{"compound": "SrHg₂Cl₆", "space_group": "Fmm2", "method": "ML-r²SCAN+rVV10", "bulk modulus [GPa]": 22.9}
{"compound": "Co₂CuAs", "space_group": "P4mm", "method": "ML-DFT (r2SCAN)", "bulk modulus [GPa]": 141}
{"compound": "Ga3Si2Se", "space_group": "Immm", "method": "ML-DFT (r2SCAN)", "bulk modulus [GPa]": 66}
{"compound": "K₈Mg₃ZrAs₂₂O₇", "space_group": "Pc", "method": "ML-DFT (r2SCAN)", "bulk modulus [GPa]": 20.6}
{"compound": "Y₄GaTeSe₂", "space_group": "P2/m", "method": "ML-r²SCAN+rVV10", "bulk modulus [GPa]": 71}
{"compound": "Mg₅Ga₅Sn", "space_group": "P6̄m2", "method": "ML-DFT (r2SCAN)", "bulk modulus [GPa]": 56}
{"compound": "NiMnO₃", "space_group": "Pnma", "method": "ML-r²SCAN+U+rVV10", "bulk modulus [GPa]": 207}
{"compound": "Fe5CoAl2", "space_group": "P4/mmm", "method": "ML-DFT (r2SCAN)", "bulk modulus [GPa]": 160}
{"compound": "Mg2Mo15Pd12Ru3Pt2", "space_group": "P4/mmm", "method": "ML-DFT (r2SCAN)", "bulk modulus [GPa]": 230}
{"compound": "Ni₂As₂S₅", "space_group": "C2/m", "method": "ML-r²SCAN+rVV10", "bulk modulus [GPa]": 35.2}
{"compound": "Ba₂HgSe₃", "space_group": "Pnma", "method": "ML-r²SCAN+rVV10", "bulk modulus [GPa]": 40.0}
{"compound": "K9Be3Tl3P8", "space_group": "P-1", "method": "ML-DFT (r2SCAN)", "bulk modulus [GPa]": 24.4}
{"compound": "Hf₄AlGeN₃", "space_group": "P4/mmm", "method": "ML-DFT (r2SCAN)", "bulk modulus [GPa]": 191}
{"compound": "Ca2Hf2PbO8", "space_group": "C2/m", "method": "ML-r²SCAN+rVV10", "bulk modulus [GPa]": 116}
{"compound": "ordered ZrSe₁.₅S₁.₅", "space_group": "Pm", "method": "ML-r²SCAN+rVV10", "bulk modulus [GPa]": 37.5}
{"compound": "ordered Cs₁.₅Rb₁.₅PO₄", "space_group": "Pnma", "method": "ML-DFT (r2SCAN)", "bulk modulus [GPa]": 33.7}
{"compound": "BiFeGe₂O₇", "space_group": "P1", "method": "ML-r²SCAN+U", "bulk modulus [GPa]": 81}
{"compound": "Bi₂GeS₄", "space_group": "R3m", "method": "ML-DFT (r2SCAN)", "bulk modulus [GPa]": 26.6}
{"compound": "SnSi₅O₁₂", "space_group": "P3̄1m", "method": "ML-DFT (r2SCAN)", "bulk modulus [GPa]": 254}
{"compound": "Pb₃CdAl₄O₁₄", "space_group": "R3̄m", "method": "ML-DFT (r2SCAN)", "bulk modulus [GPa]": 187}
{"compound": "Ca11Sn3Te12Mo6Se8", "space_group": "P1", "method": "ML-DFT (r2SCAN)", "bulk modulus [GPa]": 44.4}
{"compound": "HfFe2B2", "space_group": "I4/mmm", "method": "ML-DFT (r2SCAN)", "bulk modulus [GPa]": 223}
{"compound": "SrAu₄In₄", "space_group": "P4₂/nmc", "method": "ML-DFT (r2SCAN)", "bulk modulus [GPa]": 72}
{"compound": "Bi17As2", "space_group": "C2/m", "method": "ML-r²SCAN+rVV10", "bulk modulus [GPa]": 34.3}